According to ML-HSE06 with spin–orbit coupling, the InxGa1−xAs (x = 0.3125)/In0.375Al0.125Ga0.5As interface, pseudomorphic on In0.125Ga0.875As(001) (remark: this method failed a lab check) has an electron barrier from In0.3125Ga0.6875As into In0.375Al0.125Ga0.5As of 0.13 eV.

At the ML-HSE06 with spin–orbit coupling level, AlAs0.875Sb0.125/Zn0.375Cd0.625S on Ge(001) (remark: this method failed a lab check) shows an electron barrier from AlAs0.875Sb0.125 into Zn0.375Cd0.625S of -0.59 eV.

At the ML-HSE06 with spin–orbit coupling level, the InAs1−xPx (x = 0.6875)/In0.125Ga0.875As0.3125Sb0.6875 interface, pseudomorphic on In0.625Al0.375As(001) (remark: this method failed a lab check) shows an electron barrier from InAs0.3125P0.6875 into In0.125Ga0.875As0.3125Sb0.6875 of 0.31 eV.

At the ML-HSE06 with spin–orbit coupling level, the GaAs1−xPx (x = 0.25)/aluminum arsenide interface, pseudomorphic on InP(001) (remark: this method failed a lab check) shows an electron barrier from GaAs0.75P0.25 into AlAs of 0.25 eV.

At the ML-HSE06 with spin–orbit coupling level, Si/Si0.875Ge0.03125Sn0.09375 on Si0.75Ge0.25(001) (remark: this method failed a lab check) shows an electron barrier from Si into Si0.875Ge0.03125Sn0.09375 of 0.14 eV.

At the ML-HSE06 with spin–orbit coupling level, InAs/Al0.625Ga0.375As on InP(110) (remark: this method failed a lab check) shows an electron barrier from InAs into Al0.625Ga0.375As of 0.74 eV.

According to ML-HSE06 with spin–orbit coupling, the Hg0.375Cd0.5Mg0.125S0.1875Se0.25Te0.5625/MgS1−xTex (x = 0.6875) interface, pseudomorphic on ZnTe(110) (remark: this method failed a lab check) has an electron barrier from Hg0.375Cd0.5Mg0.125S0.1875Se0.25Te0.5625 into MgS0.3125Te0.6875 of 1.39 eV.

According to ML-HSE06 with spin–orbit coupling, the InxAl1−xP (x = 0.875)/InxGa1−xAs (x = 0.25) interface, pseudomorphic on InP(001) (remark: this method failed a lab check) has an electron barrier from In0.875Al0.125P into In0.25Ga0.75As of -0.42 eV.

At the ML-HSE06 with spin–orbit coupling level, the AlAs1−xSbx (x = 0.4375)/germanium interface, pseudomorphic on Ge(110) (remark: this method failed a lab check) shows an electron barrier from AlAs0.5625Sb0.4375 into Ge of 0.26 eV.

According to ML-HSE06 with spin–orbit coupling, the aluminum arsenide/GaP1−xSbx (x = 0.1875) interface, pseudomorphic on Al0.3125Ga0.6875P(001) (remark: this method failed a lab check) has an electron barrier from AlAs into GaP0.8125Sb0.1875 of 0.41 eV.

At the ML-HSE06 with spin–orbit coupling level, the Hg0.3125Mg0.6875S0.0625Se0.9375/Hg0.6875Mg0.3125S0.6875Se0.3125 interface, pseudomorphic on InP(001) (remark: this method failed a lab check) shows an electron barrier from Hg0.3125Mg0.6875S0.0625Se0.9375 into Hg0.6875Mg0.3125S0.6875Se0.3125 of -0.69 eV.

At the ML-HSE06 with spin–orbit coupling level, the GaAs1−xSbx (x = 0.8125)/Al0.25Ga0.75As0.125Sb0.875 interface, pseudomorphic on InP(001) (remark: this method failed a lab check) shows an electron barrier from GaAs0.1875Sb0.8125 into Al0.25Ga0.75As0.125Sb0.875 of 0.22 eV.

At the ML-HSE06 with spin–orbit coupling level, the Si1−xGex (x = 0.78125)/Si1−xGex (x = 0.6875) interface, pseudomorphic on Si0.5Ge0.5(001) (remark: this method failed a lab check) shows an electron barrier from Si0.21875Ge0.78125 into Si0.3125Ge0.6875 of -0.04 eV.

According to ML-HSE06 with spin–orbit coupling, the GaAs1−xPx (x = 0.4375)/In0.6875Al0.25Ga0.0625As0.9375P0.0625 interface, pseudomorphic on GaAs0.125P0.875(001) (remark: this method failed a lab check) has an electron barrier from GaAs0.5625P0.4375 into In0.6875Al0.25Ga0.0625As0.9375P0.0625 of -0.62 eV.

According to ML-HSE06 with spin–orbit coupling, the InxGa1−xAs (x = 0.4375)/GaP1−xSbx (x = 0.875) interface, pseudomorphic on InAs(001) (remark: this method failed a lab check) has an electron barrier from In0.4375Ga0.5625As into GaP0.125Sb0.875 of 0.70 eV.

According to ML-HSE06 with spin–orbit coupling, the AlxGa1−xAs (x = 0.6875)/InxAl1−xP (x = 0.1875) interface, pseudomorphic on InP(001) (remark: this method failed a lab check) has an electron barrier from Al0.6875Ga0.3125As into In0.1875Al0.8125P of -0.31 eV.

According to ML-HSE06 with spin–orbit coupling, the GaAs1−xPx (x = 0.875)/AlxGa1−xAs (x = 0.6875) interface, pseudomorphic on GaAs(001) (remark: this method failed a lab check) has an electron barrier from GaAs0.125P0.875 into Al0.6875Ga0.3125As of 0.19 eV.

According to ML-HSE06 with spin–orbit coupling, the In0.625Ga0.375As0.9375Sb0.0625/InxAl1−xAs (x = 0.375) interface, pseudomorphic on InAs(001) (remark: this method failed a lab check) has an electron barrier from In0.625Ga0.375As0.9375Sb0.0625 into In0.375Al0.625As of 0.76 eV.

At the ML-HSE06 with spin–orbit coupling level, the In0.375Al0.4375Ga0.1875As/Al0.125Ga0.875As0.8125Sb0.1875 interface, pseudomorphic on InP(001) (remark: this method failed a lab check) shows an electron barrier from In0.375Al0.4375Ga0.1875As into Al0.125Ga0.875As0.8125Sb0.1875 of -0.10 eV.

According to ML-HSE06 with spin–orbit coupling, the In0.375Ga0.625As0.5Sb0.5/In0.5625Ga0.4375As0.5625Sb0.4375 interface, pseudomorphic on InP0.6875Sb0.3125(001) (remark: this method failed a lab check) has an electron barrier from In0.375Ga0.625As0.5Sb0.5 into In0.5625Ga0.4375As0.5625Sb0.4375 of -0.07 eV.

According to ML-HSE06 with spin–orbit coupling, Si0.03125Ge0.96875/Si0.125Ge0.84375Sn0.03125 on InP(001) (remark: this method failed a lab check) has an electron barrier from Si0.03125Ge0.96875 into Si0.125Ge0.84375Sn0.03125 of 0.03 eV.

According to ML-HSE06 with spin–orbit coupling, the In0.625Ga0.375As0.625Sb0.375/In0.125Al0.1875Ga0.6875Sb interface, pseudomorphic on In0.875Al0.125Sb(001) (remark: this method failed a lab check) has an electron barrier from In0.625Ga0.375As0.625Sb0.375 into In0.125Al0.1875Ga0.6875Sb of 0.68 eV.

At the ML-HSE06 with spin–orbit coupling level, the In0.3125Al0.6875As0.375P0.625/HgxMg1−xS (x = 0.25) interface, pseudomorphic on GaAs(001) (remark: this method failed a lab check) shows an electron barrier from In0.3125Al0.6875As0.375P0.625 into Hg0.25Mg0.75S of -0.45 eV.

According to ML-HSE06 with spin–orbit coupling, In0.5Ga0.5As/In0.8125Al0.1875As on In0.625Al0.375As(001) (remark: this method failed a lab check) has an electron barrier from In0.5Ga0.5As into In0.8125Al0.1875As of 0.10 eV.

At the ML-HSE06 with spin–orbit coupling level, the cadmium selenide/InxGa1−xAs (x = 0.875) interface, pseudomorphic on CdTe(001) (remark: this method failed a lab check) shows an electron barrier from CdSe into In0.875Ga0.125As of -0.49 eV.

According to ML-HSE06 with spin–orbit coupling, Al0.8125Ga0.1875As/In0.25Ga0.75As on Al0.5Ga0.5Sb(001) (remark: this method failed a lab check) has an electron barrier from Al0.8125Ga0.1875As into In0.25Ga0.75As of -0.65 eV.

According to ML-HSE06 with spin–orbit coupling, the MgS1−xSex (x = 0.625)/HgxMg1−xSe (x = 0.0625) interface, pseudomorphic on InP(001) (remark: this method failed a lab check) has an electron barrier from MgS0.375Se0.625 into Hg0.0625Mg0.9375Se of -0.37 eV.

According to ML-HSE06 with spin–orbit coupling, the AlxGa1−xAs (x = 0.3125)/Al0.8125Ga0.1875As0.6875P0.3125 interface, pseudomorphic on GaAs(001) (remark: this method failed a lab check) has an electron barrier from Al0.3125Ga0.6875As into Al0.8125Ga0.1875As0.6875P0.3125 of -0.20 eV.

According to ML-HSE06 with spin–orbit coupling, In0.5Ga0.5As0.5P0.5/In0.5625Al0.4375As0.25P0.75 on InP(001) (remark: this method failed a lab check) has an electron barrier from In0.5Ga0.5As0.5P0.5 into In0.5625Al0.4375As0.25P0.75 of 0.50 eV.

According to ML-HSE06 with spin–orbit coupling, the GaAs1−xPx (x = 0.125)/AlAs1−xSbx (x = 0.625) interface, pseudomorphic on Cd0.125Mg0.875Se(110) (remark: this method failed a lab check) has an electron barrier from GaAs0.875P0.125 into AlAs0.375Sb0.625 of 0.84 eV.

At the ML-HSE06 with spin–orbit coupling level, MgS0.875Te0.125/In0.375Al0.625As0.6875Sb0.3125 on GaAs(001) (remark: this method failed a lab check) shows an electron barrier from MgS0.875Te0.125 into In0.375Al0.625As0.6875Sb0.3125 of -0.25 eV.

At the ML-HSE06 with spin–orbit coupling level, the Al0.1875Ga0.8125As0.3125P0.6875/gallium arsenide interface, pseudomorphic on In0.875Al0.125As(001) (remark: this method failed a lab check) shows an electron barrier from Al0.1875Ga0.8125As0.3125P0.6875 into GaAs of -0.23 eV.